Estimated by a model fitted to DFT

monoclinic HfO2 in P21/c, first-neighbour pair formed by Ag occupying one Hf site and the H interstitial | ML-estimated HSE06 (remark: shallow levels aren't counted) | energy of the -1/-2 transition above the valence band top: 1.76 eV
rock-salt MgO, single Mn interstitial in the first coordination shell of Sn substituting for Mg | ML-estimated HSE06 (remark: shallow levels aren't counted) | +5/+4 ionization level above the VBM: 0.9 eV
wurtzite GaN in P63mc, Sn on Ga's site next to interstitial C | ML-HSE06 (remark: shallow levels aren't counted) | transition level above valence band (+3/+2): 0.64 eV
h-BN in P63/mmc, complex of Al at a site normally held by B and As occupying one N site at nearest-neighbour separation | estimated HSE06 (remark: shallow levels aren't counted) | transition level above valence band (+2/+1): 0.86 eV
tetragonal SrTiO3 in I4/mcm, complex of a titanium vacancy and a N_i interstitial | surrogate HSE06 (remark: shallow levels aren't counted) | -2/-3 ionization level above the VBM: 2.05 eV
rutile TiO2, nearest-neighbor pair of substitutional silicon on the titanium sublattice and magnesium replacing a titanium atom | ML-HSE06 (remark: shallow levels aren't counted) | transition level above valence band (0/-2): 0.56 eV
zinc-blende SiGe, complex of Pd on the Ge sublattice and F at a site normally held by Ge at nearest-neighbour separation, an ordered alloy | surrogate HSE06 (remark: shallow levels aren't counted) | -1/-2 thermodynamic level (from VBM): 1.08 eV
crystalline InGaZnO4, with Ga and Zn ordered in rows, first-neighbour pair formed by a single Li atom replacing Zn and substitutional Y on the Zn site | surrogate HSE06 (remark: shallow levels aren't counted) | (+1/0) level measured from the valence band maximum: 0.27 eV
diamond cubic Si in Fd-3m, Ag on Si's site next to interstitial Cu | estimated HSE06 (remark: shallow levels aren't counted) | transition level for 0/-1 relative to the VBM: 0.75 eV
bulk 2H-MoS2, phosphorus on the sulfur site next to strontium replacing a molybdenum atom | surrogate HSE06 (remark: shallow levels aren't counted) | thermodynamic 0/-1 level above the valence band: 0.41 eV
β-Ga2O3, molybdenum at a gallium site beside calcium replacing a gallium atom | estimated HSE06 (remark: shallow levels aren't counted) | +2/+1 ionization level above the VBM: 1.76 eV
monoclinic ZrO2 in P21/c, complex of a Cd atom occupying a Zr site and substitutional Sn on the Zr sublattice | ML-HSE06 (remark: shallow levels aren't counted) | thermodynamic +2/+1 level above the valence band: 0.17 eV
alpha-CaF2, Na on Ca's site next to Sb on Ca's site | surrogate HSE06 (remark: shallow levels aren't counted) | (-3/-4) level measured from the valence band maximum: 9.1 eV
zinc-blende GaP in F-43m, substitutional Mo on the Ga site as a nearest neighbour of Nb occupying one Ga site | ML-predicted HSE06 (remark: shallow levels aren't counted) | ε(+2/+1) − E_V: 0.71 eV
diamond, interstitial F atom as a nearest neighbour of a single C vacancy | ML-estimated HSE06 (remark: shallow levels aren't counted) | -2/-3 level, VBM-referenced: 4.9 eV
bixbyite In2O3, nearest-neighbor pair of the In vacancy and Ga substituting for In | ML-estimated HSE06 (remark: shallow levels aren't counted) | thermodynamic charge transition level (+2/+1) from the valence band: 0.55 eV
rhombohedral LaAlO3, nearest-neighbor pair of a chlorine interstitial and a vacant lanthanum site | surrogate HSE06 (remark: shallow levels aren't counted) | ε(-2/-3) above the valence band maximum: 2.99 eV
zinc-blende ZnSe, vacancy left by a missing Zn atom as a nearest neighbour of F on the Se sublattice | ML-estimated HSE06 (remark: shallow levels aren't counted) | 0/-1 charge-state transition energy above the VBM: 0.37 eV
theta-Al2O3 in C2/m, nearest-neighbor pair of an extra, interstitial potassium atom and substitutional hafnium on the aluminum sublattice | ML-HSE06 (remark: shallow levels aren't counted) | energy of the 0/-1 transition above the valence band top: 6.56 eV
β-Si3N4 in P63/m, vacancy of N next to interstitial Cr | surrogate HSE06 (remark: shallow levels aren't counted) | (+2/+1) level measured from the valence band maximum: 1.12 eV
litharge-type SnO, interstitial N beside Li in place of one Sn atom | ML-HSE06 (remark: shallow levels aren't counted) | thermodynamic +1/0 level above the valence band: 0.02 eV
bulk 2H-WSe2, B on W's site next to C on Se's site | ML-predicted HSE06 (remark: shallow levels aren't counted) | -1/-2 thermodynamic level (from VBM): 0.82 eV
argutite (GeO2), Mg_Ge-Sr_Ge complex | ML-predicted HSE06 (remark: shallow levels aren't counted) | location of ε(-2/-3) above the valence band edge: 2.21 eV
zinc-blende GaAs in F-43m, C interstitial with Si on the Ga sublattice as its nearest neighbour | estimated HSE06 (remark: shallow levels aren't counted) | ε(+1/0) − E_V: 0.68 eV
zinc-blende InP, nearest-neighbour pair of Ga at a site normally held by P and one Ge atom in place of a host In atom | ML-estimated HSE06 (remark: shallow levels aren't counted) | +1/0 thermodynamic level (from VBM): 0.51 eV
Hf0.5Zr0.5O2 in hafnia's polar orthorhombic form, with Hf and Zr in alternate (001) planes, P on Hf's site next to Si on Zr's site | ML-predicted HSE06 (remark: shallow levels aren't counted) | +2/+1 charge-state transition energy above the VBM: 0.87 eV
4H-SiC, Al_Si-N_i complex | ML-estimated HSE06 (remark: shallow levels aren't counted) | transition level above valence band (0/-1): 1.71 eV
rutile SnO2, Mg_Sn substitutional defect as a nearest neighbour of Ga substituting for Sn | ML-estimated HSE06 (remark: shallow levels aren't counted) | -2/-3 level relative to the VBM: 2.02 eV
orthorhombic Si2N2O, B on Si's site next to interstitial Be | ML-HSE06 (remark: shallow levels aren't counted) | ε(+1/-1) referenced to the valence band edge: 4.98 eV
wurtzite ZnO, extra C atom between lattice sites with Sn substituting for Zn as its nearest neighbour | ML-predicted HSE06 (remark: shallow levels aren't counted) | ε(+2/0) − E_V: 2.08 eV
zircon (ZrSiO4), La on Zr's site next to interstitial Fe | surrogate HSE06 (remark: shallow levels aren't counted) | transition level for 0/-1 relative to the VBM: 4.61 eV
low quartz (SiO2), Ga_O-Sc_Si complex | surrogate HSE06 (remark: shallow levels aren't counted) | E(+1/0) − E_VBM: 3.1 eV